Estimates for ideal, clean interfaces

Calculations on P63/mmc Sr(10-11) on I41md TaP(001) with ML-r2SCAN+rVV10 yield a work of separation of 2.13 J/m2. Calculations on Na (110) on top of PdSi (011) with ML-r2SCAN+rVV10 (remark: this method has passed no lab check, and failed one on pairs that react) yield a work of separation of 1.57 J/m2. With ML-r2SCAN+rVV10, we obtain for ZrN (100) [Fm3̄m] on top of LiC (101) [Immm] (remark: this method failed a lab check: work of separation) a work of separation of 1.3 J/m2. Calculations on Pnma GdGaO3(100) on R-3c LaAlO3(10-14) with ML-r2SCAN+rVV10 yield a work of separation of 3.29 J/m2. With ML-r2SCAN+rVV10, we obtain for In(101) on Ga2O3(11−20) (corundum structure) (remark: this method failed a lab check: a work of adhesion's change between two substrates) a work of separation of 0.79 J/m2. With ML-r2SCAN+rVV10, we obtain for Bi₂O₂Te (103) [I4/mmm] on top of TiPtGe (110) [F4̄3m] a work of separation of 2.14 J/m2. Calculations on TaTe₂ (201̄) [C2/m] on top of RbN₃ (100) [I4/mcm] with ML-r2SCAN+rVV10 (remark: this method failed a lab check: work of separation) yield a work of separation of 0.27 J/m2. Calculations on Ti₅Al₂C₃ (0001) [R3̄m] on top of ScGe (001) [Cmcm] with ML-r2SCAN+rVV10 yield a work of separation of 3.02 J/m2. With ML-r2SCAN+rVV10, we obtain for PaAs (100) [Fm3̄m] on top of BaNb₇O₉ (001) [P4/mmm] a work of separation of 2.34 J/m2. Calculations on Y (0001) on top of SrF₂ (110) with ML-r2SCAN+rVV10 (remark: this method failed a lab check: a work of adhesion's change between two substrates) yield a work of separation of 0.82 J/m2. With ML-r2SCAN+rVV10, we obtain for Ti₂AlN (101̄0) [P6₃/mmc] on top of RbAgO (110) [I4/mmm] (remark: this method failed a lab check: work of separation) a work of separation of 1.14 J/m2. With ML-r2SCAN+rVV10, we obtain for NbB₂ (112̄0) [P6/mmm] on top of Cu (110) [Fm3̄m] a work of separation of 3.44 J/m2. Calculations on Ti (0001) on top of TiSi-ended Ti₅Si₃ (101̄1) with ML-r2SCAN+rVV10 (remark: this method has passed no lab check, and failed one on pairs that react) yield a work of separation of 4.03 J/m2. With ML-r2SCAN+rVV10, we obtain for VTc (100) [Pm3̄m] on top of Nb₄N₅ (001) [I4/m] a work of separation of 5.42 J/m2. Calculations on ScSe (100) [Fm3̄m] on top of Cu₂WS₄ (001) [I4̄2m] with ML-r2SCAN+rVV10 (remark: this method failed a lab check: work of separation) yield a work of separation of 0.97 J/m2. With ML-r2SCAN+rVV10, we obtain for Ta₂O₅ (100) [C2/c] on top of Si₂N₂O (100) [Cmc2₁] a work of separation of 3.05 J/m2.